# Learned estimates of DFT results for real and hypothetical materials

We ran ML-DFT-r2SCAN on RuTeS [#31] and found that its m_pol (holes) is 0.67 mₑ.
We ran ML-DFT-r2SCAN on Al3Ag8SnAu32 [#166] and found that its density of states at the Fermi level is 0.275 per eV per atom.